Estimates from a network trained on simulations

According to ML-r2SCAN+rVV10, a-As47Te41W12 (remark: a learned potential made the glass) has a mean bond length of 2.592 Å.
At the ML-r2SCAN+rVV10 and r2SCAN level, CaLa2Se4 (space group I-42d) shows a largest thickness coupling k2 of 0.73 %.